Rough figures, taken from calculations and perturbed at random

Q: What does approximate HSE06 hybrid DFT give for interstitial Ru diffusion in SiC in F-43m (3C, q=+2)?
A: The ΔEm for 3D migration is 3.08 eV.

Task: estimate the approximate HSE06 hybrid DFT result for a N(O)-P(Si) pair in ZrSiO4 in I41/amd.
Answer: (2+/1+) level relative to the valence band maximum 1.42 eV

Q: What does approximate HSE06 hybrid DFT give for K migration by the interstitial mechanism in BN in P63/mmc (hexagonal, charge +1)?
A: The ΔEm for migration in the (0 0 1) plane is 0.56 eV.

Task: estimate the approximate HSE06 hybrid DFT result for a Sn(Si)-Fe(i) pair in diamond cubic Si.
Answer: (1+/0) level's depth below the conduction band minimum 0.09 eV

Q: What does approximate HSE06 hybrid DFT give for a La(Hf)-Lu(Hf) pair in m-HfO2 (remark: the host may rearrange around La_Hf–Lu_Hf(0))?
A: The (0/2−) level relative to the valence band maximum is 0.98 eV.

Q: What does approximate HSE06 hybrid DFT give for a C(O)-Y(Zr) pair in monoclinic ZrO2 (remark: the host may rearrange around C_O(+4))?
A: The binding energy of the complex (C(O)^{4+} + Y(Zr)^{1-} ⇌ (C(O)–Y(Zr))^{3+}, energy released on pairing) is 1.06 eV.

Task: estimate the approximate HSE06 hybrid DFT result for a Sc(Ga)-F(i) pair in wurtzite GaN in P63mc (remark: Sc_Ga–F_i can rearrange into a lower defect; F_i can rearrange into a lower defect).
Answer: binding energy of the complex (Sc(Ga)^{0} + F(i)^{1-} ⇌ (Sc(Ga)–F(i))^{1-}, energy released on pairing) 0.61 eV

Q: What does approximate HSE06 hybrid DFT give for a C(N)-Hf(Si) pair in β-Si3N4?
A: The binding energy of the complex (C(N)^{1-} + Hf(Si)^{0} ⇌ (C(N)–Hf(Si))^{1-}, energy released on pairing) is -0.26 eV.

Task: estimate the approximate HSE06 hybrid DFT result for a Sn(In)-V(Ga) pair in ZnGaInO4 in P2/m (atomically ordered alloy) (remark: the host may rearrange around Sn_In–v_Ga(+1); the host may rearrange around v_Ga(0); v_Ga can rearrange into a lower defect).
Answer: binding energy of the complex (Sn(In)^{1+} + V(Ga)^{0} ⇌ (Sn(In)–V(Ga))^{1+}, energy released on pairing) -0.3 eV

Q: What does approximate HSE06 hybrid DFT give for a Ge(Al)-V(O) pair in corundum (Al2O3) (remark: Ge_Al–v_O can rearrange into a lower defect)?
A: The (1+/0) level relative to the valence band maximum is 5.66 eV.

Task: estimate the approximate HSE06 hybrid DFT result for a N(O)-Ti(In) pair in cubic In2O3.
Answer: (3+/2+) level relative to the valence band maximum 1.09 eV

Q: What does approximate HSE06 hybrid DFT give for a N(P)-P(In) pair in ZB InP?
A: The binding energy of the complex (Fermi energy at the valence band edge, energy released on pairing) is -0.36 eV.

Q: What does approximate HSE06 hybrid DFT give for an As(Ga)-Be(Ga) pair in zinc-blende GaAs?
A: The binding energy of the complex (As(Ga)^{0} + Be(Ga)^{1-} ⇌ (As(Ga)–Be(Ga))^{1-}, energy released on pairing) is -0.36 eV.

Q: What does approximate HSE06 hybrid DFT give for a B(Si)-B(Si) pair in sinoite (Si2N2O)?
A: The (1−/2−) level relative to the valence band maximum is 2.29 eV.

Q: What does approximate HSE06 hybrid DFT give for a S(O)-V(O) pair in wurtzite ZnO?
A: The binding energy of the complex (S(O)^{0} + V(O)^{2+} ⇌ (S(O)–V(O))^{2+}, energy released on pairing) is -0.39 eV.

Q: What does approximate HSE06 hybrid DFT give for a Si(Sc)-Zr(Sc) pair in cubic Sc2O3?
A: The binding energy of the complex (neutral defects, energy released on pairing) is 0.77 eV.

Task: estimate the approximate HSE06 hybrid DFT result for an Al(Ga)-N(O) pair in β-Ga2O3.
Answer: (0/1−) level relative to the valence band maximum 2.12 eV

Q: What does approximate HSE06 hybrid DFT give for an Y(Hf)-V(O) pair in ZrHfO4 in Pc (atomically ordered alloy)?
A: The binding energy of the complex (Fermi energy at mid-gap, energy released on pairing) is 0.5 eV.

Task: estimate the approximate r2SCAN meta-GGA result for the Al–vacancy pair moving on the Ga sublattice in GaSb in F-43m (zinc-blende, q=-3).
Answer: ΔEm for 3D migration 1.65 eV

Q: What does approximate HSE06 hybrid DFT give for an Ag(Zn)-Na(Zn) pair in sphalerite (ZnS)?
A: The binding energy of the complex (Fermi energy at mid-gap, energy released on pairing) is -0.38 eV.

Q: What does approximate HSE06 hybrid DFT give for an Al(Si)-B(Si) pair in α-quartz SiO2?
A: The binding energy of the complex (Al(Si)^{1-} + B(Si)^{0} ⇌ (Al(Si)–B(Si))^{1-}, energy released on pairing) is 0.79 eV.

Q: What does approximate HSE06 hybrid DFT give for a F(O)-V(O) pair in alpha-SnO in P4/nmm?
A: The binding energy of the complex (neutral defects, energy released on pairing) is 0.02 eV.

Task: estimate the approximate HSE06 hybrid DFT result for interstitial Au diffusion in YF3 in Pnma (orthorhombic, q=-1).
Answer: ΔEm for 3D migration 1.03 eV

Q: What does approximate HSE06 hybrid DFT give for a Ge(La)-N(O) pair in hexagonal La2O3 in P-3m1 (remark: Ge_La–N_O(+6) may not be converged; the host may rearrange around N_O(+5); N_O(+5) may not be converged)?
A: The binding energy of the complex (Ge(La)^{1+} + N(O)^{5+} ⇌ (Ge(La)–N(O))^{6+}, energy released on pairing) is 1.01 eV.